Estimates for ideal, clean interfaces

## V₃Ge(111) (Pm3̄n) on a Hf(0001) (P6₃/mmc) substrate
surrogate r2SCAN+rVV10 results
work of separation: 4.16 J/m²

## Mo₂N(001) (I4₁/amd) on a TaN(100) (Fm3̄m) substrate
surrogate r2SCAN+rVV10 results
work of separation: 4.37 J/m²

## P6/mmm La10Si8O3(10-10) on Pnnm OsAs2(010)
surrogate r2SCAN+rVV10 results
remark: this method failed a lab check: work of separation
work of separation: 1.99 J/m²

## Fd-3m LaNi2(110) on P6/mmm TaB2(10-11)
surrogate r2SCAN+rVV10 results
work of separation: 3.18 J/m²